Estimates, from a fitted model

Columns: ML-estimated volume per atom [Å³]; ML-estimated bulk modulus [gigapascals]
lutetium yttrium aluminum boride Lu0.94Y0.06AlB4 9.9, 190
TiS4I (P-1) 25, 18
SrGeF6 13.2, 30
orthorhombic yttrium terbium iron oxide Y0.2Tb0.8FeO3 (Pnma) 11.5, 180
NaSi5O3N3H5Br 14.2, 24
HoGe2Ru2 17.4, 140
MnNa2B2N5 12.2, 60
SiC4Na8H14Se2F6 12.5, 20
NaH2ClO 13.7, 23
manganese gold fluoride MnAu2F8 14.2, 24
La1.95Pr0.05VCoO6 12.1, 150
barium strontium nickel germanide Ba0.75Sr0.25NiGe 24, 51
intermetallic Zr2InCo1.95Au0.05 17.2, 130
Pt3Ag4Rb2N12O24 14.2, 29
S4Sb2Sr 26, 29
Gd0.17Er0.83VO4 13.3, 130
AsSeTb 22, 90
orthorhombic erbium iron carbide Er4Fe13C4 (Cmmm) 12.7, 160
PrAsH5CO7 11.0, 44
Ba3Ga3SbSi2O14 14.2, 100
barium cobalt vanadium oxide BaCoV2O7 13.6, 60
strontium vanadium oxide Sr2V6O17 13.3, 68
thulium nickel sulfide TmNiS2 18.2, 90
Al4Si2S3O7 14.5, 100
neodymium chromium nickel boride NdCr3Ni9B 12.1, 180
TiNa4Si5S14 23, 24
Ba2InBr7 33, 22
MnNa2SiO4 12.9, 78
sodium vanadium iridium fluoride Na2VIr2F18 13.9, 18
B11Te4Cl13 24, 11
AlP2NO7 14.4, 41
Al2Ca3H6SeO8F8 10.4, 60